Learned estimates of DFT results for possibly hypothetical materials (not first-principles results).

Calculations on Cl_O in B2O3 in C2/m, No. 12 with ML-r2SCAN with HSE06 band edges (remark: further charges may be stable) yield a transition level above valence band (+1/0) of 5.44 eV.
Calculations on the Os/AlGaSb2(110) metal-semiconductor junction with ML-DFT-r2SCAN yield an interface energy of 1.44 J/m².